The (11-1) face of Rb5Ca3CdBr13 (rubidium calcium cadmium bromide) (Cc) was studied in ML-r2SCAN, where its ionization energy equals 6.22 eV.

Within ML-r2SCAN, the (10-10) surface of GaSiAsSe (P-3m1) is found to have an ionization energy of 5.30 eV.

Within ML-r2SCAN+rVV10, the (110) surface of NaBiS2 (C2/c) is found to have an ionization energy of 4.67 eV.

NaBP2S6(110) surface (Fdd2) was studied in ML-r2SCAN, where its ionization energy equals 6.06 eV.

Within ML-r2SCAN, Cu2Ag3Ga2S2Cl6(100) surface (C2/c) is found to have an ionization energy of 5.68 eV.

The (100) surface of RbGd2AgS4 (Cmcm) was studied in ML-r2SCAN+rVV10, where its ionization energy equals 4.77 eV.

Within ML-r2SCAN+rVV10, the (101) surface of SrGaAg3Sb4Te3Se7 (P-1) is found to have an ionization energy of 5.11 eV.

Within ML-r2SCAN+rVV10, calcium carbonate(0001) surface (R-3c) is found to have an ionization energy of 5.77 eV.

The (0001) surface of PbI2 (R-3m) was studied in ML-r2SCAN+rVV10, where its ionization energy equals 6.56 eV.

The (11-1) surface of Rb6AgClO6 (C2/c) was studied in ML-r2SCAN+rVV10, where its ionization energy equals 2.65 eV.

The (11-1) face of potassium tetrafluoromanganate(III) (P2_1/c) was studied in ML-r2SCAN+U, where its ionization energy equals 6.89 eV.

RbK2LaNb2O8(0001) surface (P-3) was studied in ML-r2SCAN, where its ionization energy equals 6.12 eV.